| Crystal | Symmetry | Theory | Estimated VBM–CBM gap [eV] |
|---|---|---|---|
| monoclinic RaPd₃In₂ | C2/m | ML-HSE06 with spin-orbit coupling | 0.00 |